{"compound": "Ag2Sb2FeS5", "space_group": "P21/m", "method": "ML-r2SCAN", "crystal binding energy relative to isolated atoms [eV atom⁻¹]": 3.30}
{"compound": "Rb6CaCl8", "space_group": "Fm-3m", "method": "ML-r2SCAN", "crystal binding energy relative to isolated atoms [eV atom⁻¹]": 3.45}
{"compound": "Dy2Zr11Ru12", "space_group": "R-3m", "method": "ML-r2SCAN", "crystal binding energy relative to isolated atoms [eV atom⁻¹]": 6.51}
{"compound": "YZrAg6", "space_group": "Pmm2", "method": "ML-r2SCAN", "crystal binding energy relative to isolated atoms [eV atom⁻¹]": 3.54}
{"compound": "MgPa3Mn6Al2B3", "space_group": "Cmcm", "method": "ML-r2SCAN", "crystal binding energy relative to isolated atoms [eV atom⁻¹]": 4.67}
{"compound": "Li9Mg4Bi3S2", "space_group": "P2_1/c", "method": "ML-r²SCAN+rVV10", "crystal binding energy relative to isolated atoms [eV atom⁻¹]": 2.75}
{"compound": "Al2TiRh", "space_group": "P4/mmm", "method": "ML-r2SCAN", "crystal binding energy relative to isolated atoms [eV atom⁻¹]": 5.03}
{"compound": "MgPt5Ag2", "space_group": "I4/mmm", "method": "ML-r2SCAN", "crystal binding energy relative to isolated atoms [eV atom⁻¹]": 4.80}
{"compound": "Hf2Si3MoAs2O15", "space_group": "Cc", "method": "ML-r2SCAN", "crystal binding energy relative to isolated atoms [eV atom⁻¹]": 6.14}
{"compound": "titanium monoboride", "space_group": "P3m1", "method": "ML-r²SCAN+rVV10", "crystal binding energy relative to isolated atoms [eV atom⁻¹]": 6.46}
{"compound": "CdTa2O5", "space_group": "P1", "method": "ML-r2SCAN", "crystal binding energy relative to isolated atoms [eV atom⁻¹]": 6.55}
{"compound": "Lu3GaN2", "space_group": "P6_3/mmc", "method": "ML-r2SCAN", "crystal binding energy relative to isolated atoms [eV atom⁻¹]": 5.76}
{"compound": "Cd4RhI5", "space_group": "C2/m", "method": "ML-r²SCAN+rVV10", "crystal binding energy relative to isolated atoms [eV atom⁻¹]": 2.31}
{"compound": "Ti2ReSi2Ga", "space_group": "Cmcm", "method": "ML-r2SCAN", "crystal binding energy relative to isolated atoms [eV atom⁻¹]": 5.47}
{"compound": "Mn2CoGa9", "space_group": "P4/mmm", "method": "ML-r2SCAN", "crystal binding energy relative to isolated atoms [eV atom⁻¹]": 3.13}
{"compound": "Ca3GeO", "space_group": "Pm-3m", "method": "ML-r²SCAN+rVV10", "crystal binding energy relative to isolated atoms [eV atom⁻¹]": 4.49}
{"compound": "Y2TaS5", "space_group": "C2/m", "method": "ML-r²SCAN+rVV10", "crystal binding energy relative to isolated atoms [eV atom⁻¹]": 5.94}
{"compound": "Ca35Y2Ga8Ag3", "space_group": "C2/m", "method": "ML-r2SCAN", "crystal binding energy relative to isolated atoms [eV atom⁻¹]": 2.54}
{"compound": "RuAgSi", "space_group": "Pnma", "method": "ML-r2SCAN", "crystal binding energy relative to isolated atoms [eV atom⁻¹]": 4.78}
{"compound": "K4NaTl3O8", "space_group": "Pnma", "method": "ML-r2SCAN", "crystal binding energy relative to isolated atoms [eV atom⁻¹]": 3.27}
{"compound": "LaMg4Ru", "space_group": "Pmma", "method": "ML-r2SCAN", "crystal binding energy relative to isolated atoms [eV atom⁻¹]": 2.97}
{"compound": "ordered MgSn0.5Si0.5P2", "space_group": "I-4", "method": "ML-r²SCAN+rVV10", "crystal binding energy relative to isolated atoms [eV atom⁻¹]": 3.74}
{"compound": "TaV3S8", "space_group": "P-6m2", "method": "ML-r²SCAN+rVV10", "crystal binding energy relative to isolated atoms [eV atom⁻¹]": 5.08}
{"compound": "SiLa2Sb2Ga3", "space_group": "P4/nmm", "method": "ML-r²SCAN+rVV10", "crystal binding energy relative to isolated atoms [eV atom⁻¹]": 4.19}